ZrOs2 deposited on GaN(0001) by ML-r²SCAN with HSE06 band edges (remark: this method failed a lab check) -> n-type Schottky barrier 0.54 eV
CuAl deposited on ZnSe(001) by ML-r²SCAN with HSE06 band edges (remark: this method failed a lab check) -> n-type Schottky barrier 0.78 eV
RhTe2 deposited on F-terminated diamond(001) by ML-r²SCAN with HSE06 band edges (remark: this method failed a lab check) -> n-type Schottky barrier 1.69 eV
Ti3Au deposited on CdSe(000-1) by ML-r²SCAN with HSE06 band edges (remark: this method failed a lab check) -> n-type Schottky barrier 0.05 eV
MoN deposited on F-terminated diamond(111) by ML-r²SCAN with HSE06 band edges (remark: this method failed a lab check) -> n-type Schottky barrier 0.92 eV
CaAu5 deposited on ZnO(000-1) by ML-r²SCAN with HSE06 band edges (remark: this method failed a lab check) -> n-type Schottky barrier 0.13 eV
LaSe deposited on β-Ga2O3(-201) by ML-r²SCAN with HSE06 band edges (remark: this method failed a lab check) -> n-type Schottky barrier -0.13 eV
NbRh3 deposited on GaSb(110) by ML-r²SCAN with HSE06 band edges (remark: this method failed a lab check) -> n-type Schottky barrier 0.42 eV
ScAu deposited on Ge(110) by ML-r²SCAN with HSE06 band edges (remark: this method failed a lab check) -> n-type Schottky barrier 0.43 eV
TiNi3 deposited on GaAs(001) by ML-r²SCAN with HSE06 band edges (remark: this method failed a lab check) -> n-type Schottky barrier 0.62 eV
PdPb2 on diamond(001) by ML-r²SCAN with HSE06 band edges (remark: this method failed a lab check) -> n-type Schottky barrier 4.39 eV
NbAu2 on β-Ga2O3(010) by ML-r²SCAN with HSE06 band edges (remark: this method failed a lab check) -> n-type Schottky barrier 0.32 eV